ML estimates for real and hypothetical materials (not simulated directly).

orthorhombic ZrZn11Ga (Pmm2) was studied in ML-r2SCAN, where its bulk modulus B_0 equals 103 GPa.

Within ML-r2SCAN+rVV10, non-crystalline Ga0.61Si0.25Sn0.14O1.695 (remark: a learned potential made the glass) is found to have a dens. of 4.6 g/cm^3.

Within ML-r2SCAN, non-crystalline Y0.64Bi0.36O1.5 (remark: a learned potential made the glass) is found to have a static relative permittivity of 21.

Within ML-r2SCAN, the (0001) surface of Al2TiMn3O8 (R-3m) is found to have an E_surf of 1.3 J/m2.

Within ML-r2SCAN, KSc3Te8 (P-1) is found to have a predicted band gap E_g of 0.4 eV.

rhombohedral Ba7Hf(BO3)6 (R-3) was studied in ML-HSE06, where its predicted band gap E_g equals 6.0 eV.

Within ML-r2SCAN+rVV10, amorphous Si38Te37Ge25 oxide (remark: a learned potential made the glass) is found to have a Young's modulus of elasticity of 53 GPa.

P3121 Se(10-10) on Fm-3m HgF2(111) was studied in ML-r2SCAN+rVV10 (remark: this method failed a lab check), where its W_sep equals 0.4 J/m2.

An Y_Lu center in monoclinic YLuTe3 (C2/m) (optimal growth conditions for forming the defect) was studied in ML-r2SCAN+rVV10 with HSE06 band edges (remark: further charges may be stable), where its defect formation energy E^f for a mid-gap Fermi level equals -0.1 eV.

trigonal Ti3O (0001) covered by cubic TiN (100) was studied in ML-r2SCAN+rVV10 (remark: this method failed a lab check), where its W_sep equals 3.3 J/m2.

Within ML-r2SCAN, trigonal Tl2ReO5 (P3) (at 300 kelvin) is found to have a κ_lat without phonon-isotope scattering of 0.5 W/mK.

Within ML-r2SCAN, a (1 0 0) slab of cubic FePdSb6 (Pn-3) is found to have an electron work function of 4.6 eV.

cubic BSb (F-43m) was studied in ML-HSE06+D3, where its static dielectric constant equals 11.

Within ML-HSE06, monoclinic Co2BAu3Se8O32 (Cc) is found to have a high-frequency dielectric constant of 3.3.

Within ML-r2SCAN+D3, non-crystalline As22S57Si21 (remark: a learned potential made the glass) is found to have a predicted E_g excluding tail states of 2.5 eV.

Ti(0001) on BeAl2O4(100) (olivine structure) was studied in ML-r2SCAN+rVV10 with HSE06 band edges, where its Schottky barrier height for electrons equals 4.0 eV.